Approximate values from a learned model for known or invented materials (not calculations):

Calculations on the β-AlIn0.5Ga0.5O3/β-Lu2O3 interface, strained to β-Ga2O3 (010) with an ML model of a dielectric-dependent hybrid with spin–orbit coupling (remark: this method failed a lab check) yield an E_v(β-AlIn0.5Ga0.5O3) - E_v(β-Lu2O3) of -0.6 eV.

With ML-r2SCAN+rVV10, we obtain for monolayer ZrS3 contacted by PtTe2 an unrelaxed work of adhesion of 0.3 J m⁻².

Calculations on the tetragonal PbTiO3 (100)/monoclinic GdNbO4 (010) interface with ML-r2SCAN+rVV10 (remark: this method failed a lab check) yield an interfacial work of separation of 1.4 J m⁻².

With ML-r2SCAN+rVV10 with HSE06 band edges, we obtain for a Se vacancy (V_{Se}) in Ag2HgSiSe4 (I-4) (remark: further charges may be stable) a transition level ε(0/1−) measured from the VBM of 1.2 eV.

Calculations on a N vacancy (V_{N}) in Ca2NF (calcium nitride fluoride) (I41/amd) with ML-DFT-HSE06 (remark: further charges may be stable) yield a transition level ε(1+/0) measured from the VBM of 2.8 eV.

With ML-DFT-r2SCAN, we obtain for a Nd2Gd4C3O3(0001) slab (P-3m1) a surface formation energy of 1.1 J m⁻².

Calculations on K2Eu(CO3)2 (R-3m) with ML-DFT-r2SCAN yield a heat of formation of -2.1 eV/atom.

With ML-HSE06 with spin–orbit coupling, we obtain for the InGaP (75% In)/ZnSeTe (43.75% Te) interface, strained to InP (001) (remark: this method failed a lab check) an E_c(ZnSe0.5625Te0.4375) - E_c(In0.75Ga0.25P) of 0.5 eV.

With ML-r2SCAN+rVV10, we obtain for the (100) surface of Na4Y2ThTcMo4O21 (P21/c) a VBM depth below vacuum of 4.6 eV.

With ML-DFT-r2SCAN, we obtain for amorphous SiAlSrOxNy (Si:Al:Sr = 52:44:4, O:N = 77:23) (remark: a learned potential made the glass) a predicted band gap including tail states of 3.6 eV.

With ML-DFT-r2SCAN, we obtain for a neutral O vacancy (V_{O}) in Sr2GdWO6 (C2/m) (oxygen chemical potential at its upper limit) an E_form of 6.0 eV.

Calculations on a F-on-O antisite (F_{O}) in Mg2(BO3)F (Pnma) (in the growth limit that most favours this defect) with ML-r2SCAN with HSE06 band edges (remark: further charges may be stable) yield a formation energy with the Fermi level at midgap of 0.9 eV.

With ML-r2SCAN with HSE06 band edges, we obtain for NiB on an O-terminated diamond (111) substrate (remark: this method failed a lab check) a Schottky barrier Φ_n of 3.2 eV.

Calculations on Ge10H32C23O2 (P21) with ML-DFT-HSE06 yield a predicted electronic band gap of 3.8 eV.

Calculations on Mo3Se2S2 (Ibam) with ML-DFT-r2SCAN (remark: without LO-TO splitting) yield a highest-frequency Γ mode without LO–TO splitting of 410 1/cm.

Calculations on Ca2Th2C3 (I213) (temperature: 300) with ML-DFT-r2SCAN yield a direction-averaged phonon thermal conductivity of the isotopically pure crystal at 300 K from the Boltzmann transport equation with r2SCAN of 2.4 W m⁻¹ K⁻¹.

With ML-r2SCAN and HSE06, we obtain for Si5As6O25 (R3) a static ε_r of 6.0.

Calculations on a TiTaAlC(10-10) slab (P-3m1) with ML-DFT-r2SCAN yield a work function Φ of 4.2 eV.

With ML-DFT-r2SCAN, we obtain for Zr and La on each other's sites in La2ZrAl9 (P4/mmm) (charge: 0) an energy required to interchange two atoms on nearby lattice sites of 0.2 eV.

With ML-r2SCAN+rVV10, we obtain for amorphous Hf0.78B0.1Ti0.07Sr0.05O1.9 (remark: a learned potential made the glass) an energy of formation from the elements of -3.6 eV/atom.

Calculations on Au (111)/Sr-terminated orthorhombic perovskite-type SrHfO3 (101) with ML-r2SCAN+rVV10 with HSE06 band edges yield a Schottky barrier Φ_n of 3.6 eV.

With ML-r2SCAN with hybrid band edges, we obtain for the a-Ta0.7Ca0.3O2.05/Si heterojunction (remark: a learned potential made the glass; this method failed a lab check) a conduction band offset (barrier for electrons) of 1.0 eV.

With ML-DFT-HSE06, we obtain for a Si dopant on a Ga site (Si_{Ga}) in Ba2MgGa2P4 (C2/m) (remark: further charges may be stable) a transition level ε(1+/0) measured from the VBM of 0.9 eV.

With ML-DFT-r2SCAN, we obtain for a ScInTeO6(3-1-21) slab (P-31c) (from the bulk band edges) a VBM depth below vacuum of 7.7 eV.

With ML-r2SCAN+rVV10, we obtain for Ag2MgCl4 (P1) a m_h* of 4 m0.

With ML-DFT-r2SCAN, we obtain for MgMo2LiAs (I4mm) an incompressibility of 98 GPa.

With ML-DFT-r2SCAN, we obtain for Li2CuSiO4 (C2/c) a rigidity modulus of 52 GPa.

With ML-r2SCAN+rVV10, we obtain for the cubic MgPd (111)/monoclinic SrSiO3 (10-1) interface (remark: this method failed a lab check) an interfacial work of separation of 0.9 J m⁻².

Calculations on ThBPO3N2 (P21/c) with ML-DFT-r2SCAN yield an incompressibility of 178 GPa.

Calculations on amorphous SiScLaOxNy (Si:Sc:La = 51:35:14, O:N = 83:17) with ML-DFT-r2SCAN (remark: a learned potential made the glass) yield a form. energy of -3.0 eV/atom.

Calculations on a film of MoTl on a-HfO2 with ML-DFT-r2SCAN (remark: a learned potential made the glass; this method failed a lab check) yield a Φ_m,eff of 4.0 eV.

With ML-DFT-r2SCAN, we obtain for Ba3NbAg (Cmcm) a Drude plasma energy ħΩ_p of 1.9 eV.